Rough figures, taken from calculations and perturbed at random

Task: estimate the approximate r2SCAN result for interstitial W atoms in charge state +6 in rutile GeO2 (remark: r2SCAN's barrier changed by -0.87 eV from the smaller supercell to the larger, so it may not be converged in the cell's size; In r2SCAN a form with the displaced host atom further from the guest, or the host further rearranged, lies up to 0.9 eV below the lowest compact form).
Answer: migration energy (along [0 0 1]) 1.62 eV

Task: estimate the approximate r2SCAN result for Ag_i^0 in BeO (wurtzite, unpaired electrons: 1).
Answer: kinetic barrier to long-range diffusion (within the (0 0 1) plane) 1.3 eV

Task: estimate the approximate r2SCAN result for the +3 state of O-site F with an adjacent O vacancy in ZrO2 in P21/c (monoclinic) (remark: The guest and the vacancy have formal charges of one sign, so they may repel, and be kept together only by the definition).
Answer: activation energy for migration (within the (1 0 0) plane) 1.34 eV

Q: What does approximate HSE06 give for Ta(i) with charge 0 in WS2 (bulk 2H, unpaired electrons: 5) (remark: If the spin changes on the way, to 1 unpaired electrons, the barrier in r2SCAN could be as low as 1.19 eV; If the spin changes on the way, to 1 unpaired electrons, the barrier in HSE06 could be as low as 1.63 eV; If the spin changes on the way, to 3 unpaired electrons, the barrier in r2SCAN could be as low as 1.25 eV; If the spin changes on the way, to 3 unpaired electrons, the barrier in HSE06 could be as low as 1.65 eV)?
A: The migration barrier (within the (0 0 1) plane) is 2.25 eV.

Q: What does approximate HSE06 give for magnesium migration by the vacancy mechanism in In2O3 in Ia-3 (bixbyite, on In's site, paired with a vacancy of In, charge -4) (remark: The guest and the vacancy have formal charges of one sign, so they may repel, and be kept together only by the definition)?
A: The hopping barrier for long-range diffusion (in all three dimensions) is 1.81 eV.

Q: What does approximate r2SCAN give for the H interstitial in charge state -1 in Hf0.5Zr0.5O2 in hafnia's polar orthorhombic form, with Hf and Zr in alternate (001) planes?
A: The diffusion barrier (along [0 0 1]) is 0.87 eV.

Task: estimate the approximate r2SCAN result for In(i)^+1 in Sc2O3 in Ia-3 (bixbyite).
Answer: migration barrier (in all three dimensions) 1.29 eV

Q: What does approximate HSE06 give for interstitial Hf atoms in charge state +4 in cubic BN?
A: The rate-limiting migration barrier (in all three dimensions) is 4.35 eV.

Q: What does approximate r2SCAN give for the -3 state of substitutional Sc on the Ga sublattice diffusing with a Ga vacancy in β-Ga2O3 (remark: r2SCAN's barrier changed by -0.47 eV from the smaller supercell to the larger, so it may not be converged in the cell's size)?
A: The long-range migration barrier (along [0 1 0]) is 2.08 eV.

Q: What does approximate r2SCAN give for P(i) [-1] in hexagonal La2O3?
A: The activation energy for migration (within the (0 0 1) plane) is 1.17 eV.

Q: What does approximate r2SCAN give for Ga-site Zn with an adjacent Ga vacancy [-4] in zinc-blende GaAs (remark: The guest and the vacancy have formal charges of one sign, so they may repel, and be kept together only by the definition)?
A: The energy barrier for diffusion (excluding formation) (in all three dimensions) is 2.9 eV.

Task: estimate the approximate r2SCAN result for Si_Ni–V_Ni pair in Ni (fcc).
Answer: activation energy for migration (in all three dimensions) 1.5 eV

Task: estimate the approximate HSE06 result for Na migration by the vacancy mechanism in MgO in Fm-3m (rock-salt, on Mg's site, paired with a vacancy of Mg, charge -3) (remark: The guest and the vacancy have formal charges of one sign, so they may repel, and be kept together only by the definition).
Answer: migration barrier (in all three dimensions) 1.96 eV

Q: What does approximate HSE06 give for interstitial La [+3] in 3C-SiC?
A: The hopping barrier for long-range diffusion (in all three dimensions) is 3.49 eV.

Task: estimate the approximate r2SCAN result for In on interstitial sites in charge state +3 in HfO2 (polar orthorhombic) (remark: r2SCAN's barrier changed by +0.53 eV from the smaller supercell to the larger, so it may not be converged in the cell's size).
Answer: hopping barrier for long-range diffusion (along [0 0 1]) 1.7 eV

Q: What does approximate HSE06 give for Mg_Al bound to a nearest-neighbour Al vacancy carrying total charge -4 in AlAs (zinc-blende) (remark: The guest and the vacancy have formal charges of one sign, so they may repel, and be kept together only by the definition; In r2SCAN a form with the empty site further from the guest, or the host further rearranged, lies up to 0.3 eV below the lowest compact form; The r2SCAN search in 216 sites also met a path whose top is at only about 1.5 eV)?
A: The rate-limiting migration barrier (in all three dimensions) is 1.82 eV.

Task: estimate the approximate r2SCAN result for Pt migration by the vacancy mechanism in TiN in Fm-3m (rock-salt, on Ti's site, paired with a vacancy of Ti).
Answer: migration barrier (in all three dimensions) 4.16 eV

Task: estimate the approximate r2SCAN result for mobile interstitial Au [+1] in tetragonal SrTiO3.
Answer: migration energy (in all three dimensions) 1.97 eV

Task: estimate the approximate HSE06 result for Br in interstitial configuration carrying total charge +1 in TiO2 in I41/amd (anatase).
Answer: long-range migration barrier (in all three dimensions) 1.02 eV

Task: estimate the approximate r2SCAN result for the Ru interstitial in the 0 charge state in zinc-blende InP (unpaired electrons: 2).
Answer: long-range migration barrier (in all three dimensions) 0.52 eV

Q: What does approximate r2SCAN give for the 0 state of Pd interstitial in C in Fd-3m (diamond-cubic)?
A: The migration energy (in all three dimensions) is 4.07 eV.

Q: What does approximate HSE06 give for S interstitial in charge state 0 in CdTe (zinc-blende) (remark: The final single points moved r2SCAN's barrier by +0.14 eV, so it depends on the k-points, or on which electronic state a run finds)?
A: The kinetic barrier to long-range diffusion (in all three dimensions) is 0.11 eV.

Q: What does approximate r2SCAN give for the Zn_Ni-V_Ni pair in fluorite-type NiSi2 (remark: In r2SCAN the search met a form with two or more host atoms on other elements' sites, 3.2 eV under the path's top)?
A: The migration barrier (in all three dimensions) is 3.54 eV.

Q: What does approximate r2SCAN give for the Zr interstitial in the +2 charge state in CaF2 in Fm-3m (fluorite-type, unpaired electrons: 2) (remark: r2SCAN's barrier changed by -0.58 eV from the smaller supercell to the larger, so it may not be converged in the cell's size; The lowest form's or the saddle's largest moves, in the smaller cell and then in HSE06, add up to over 0.8 Å, so HSE06's value is less sure)?
A: The migration barrier (in all three dimensions) is 3.49 eV.